Estimated by a model fitted to DFT

Q: What does ML-HSE06 give for the Li_i defect paired with the S_C substitutional defect at nearest-neighbour distance in 3C-SiC?
A: The defect-pair binding energy for S_C(+2) + Li_i(+1) + 2 e⁻ → S_C–Li_i(+1) is -0.4 eV.

Q: What does ML-HSE06 give for the Bi_Si-Na_Si pair in silicon?
A: The binding energy (positive if they attract) (Fermi level at mid-gap) is 1.07 eV.

Q: What does ML-r2SCAN give for the Te interstitial carrying total charge -2 in HfO2 [Pca21] (polar orthorhombic)?
A: The migration enthalpy is 1.14 eV.

Q: What does estimated r2SCAN give for I on O moving with a neighbouring V_O with charge +1 in monoclinic ZrO2?
A: The migration barrier is 2.82 eV.

Task: estimate the surrogate HSE06 result for one Sc atom in place of a host Si atom paired with substitutional Be on the Si site at nearest-neighbour distance in alpha-quartz SiO2 (remark: shallow levels aren't counted).
Answer: transition level for +1/0 relative to the VBM 0.31 eV

Task: estimate the ML-predicted HSE06 result for the nearest-neighbour configuration of Br occupying one O site and a single P atom replacing Ti in anatase TiO2.
Answer: equilibrium binding energy at the conduction band's bottom 0.59 eV

Task: estimate the surrogate HSE06 result for W on the Ga sublattice paired with Be at an interstitial site at nearest-neighbour distance in wurtzite GaN.
Answer: binding energy for all-neutral constituents 1.16 eV

Q: What does ML-HSE06 give for cobalt migration by the interstitial mechanism in Ge [Fd-3m] (diamond-cubic, charge 0)?
A: The rate-limiting migration barrier is 0.14 eV.

Q: What does ML-estimated r2SCAN give for mobile interstitial Al carrying total charge +1 in In2O3 [Ia-3] (bixbyite)?
A: The long-range migration barrier is 1.43 eV.

Q: What does surrogate r2SCAN give for Cr atom at an interstitial site in charge state +2 in Al2O3 [R-3c] (corundum)?
A: The migration energy is 3.87 eV.

Task: estimate the ML-estimated HSE06 result for the Mo_Ga substitutional defect and the Mg_Ga substitutional defect on neighbouring sites in β-Ga2O3 (remark: shallow levels aren't counted).
Answer: energy of the +1/0 transition above the valence band top 2.45 eV